ML estimates for possibly hypothetical materials.

Calculations on BiSb3(AsO4)6 (R3) with ML-HSE yield an estimated Eg of 3.7 eV. With ML-r²SCAN, we obtain for monoclinic NiPSe (P2₁/c) a G-modulus of 55 GPa. With ML-r2SCAN+rVV10 with HSE06 band edges, we obtain for tetragonal Ba₂SnO₄(001) with a trigonal BaZnO₂(011̄2) overlayer a valence-band offset (BaZnO₂ minus Ba₂SnO₄) of 0.3 eV. Calculations on monoclinic CrC₄O₁₁ (P2₁) with ML-r2SCAN+U+rVV10 yield a G-modulus of 14 GPa. Calculations on N diffusion via vacancies in cubic ScTi₃N₄ (Pm3̄m) (path: the easiest) with ML-r2SCAN on a learned potential's paths yield an E_mig of 3.4 eV. With ML-r2SCAN+rVV10 with HSE06 band edges, we obtain for Ca on S's site in BaCa2S3 (P-3m1) (in the growth that favours it most) (remark: further charges may be stable) a ΔHf (EF = E_VBM + Eg/2) of 1.0 eV. Calculations on CsCoBr3·2H2O (Pcca) with ML-r2SCAN+U yield a G-modulus of 8 GPa. Calculations on the (11-1) surface of BaTe3O8 (C2/c) with ML-r²SCAN yield an IP of 6.1 eV. With ML-r²SCAN, we obtain for orthorhombic Ni₃GeS₅ (Pmn2₁) (remark: without LO-TO splitting) a highest optical phonon frequency at Γ of 412 1/cm. Calculations on the (001) surface of BaC2Li2 (I4/mmm) with ML-r2SCAN+rVV10 yield a γ_surf of 0.6 J m-2. Calculations on Sm3Bi5S4O8 (Cmmm) with ML-r2SCAN+U yield an electron effective mass m* of 0.3 m_e. With ML-DD-r2SCANH with spin-orbit coupling, we obtain for orthorhombic ScGa₃O₆ (Pna2₁) an estimated Eg of 6.0 eV. With ML-r²SCAN, we obtain for AsRh6In3 (P21/m) an enthalpy of formation of -0.4 eV/atom. With ML-r2SCAN+U, we obtain for tetragonal Rb₃UF₈ (P4/mmm) an effective mass (holes) of 38 m_e. Calculations on ErSi/3C-SiC(110) with ML-r2SCAN with HSE06 band edges (remark: this method failed a lab check; 4f levels left out) yield an electron injection barrier of 0.7 eV. With ML-r²SCAN, we obtain for Ru₂P/Cd₂SeTe(110) an interfacial energy of 1.0 J m-2.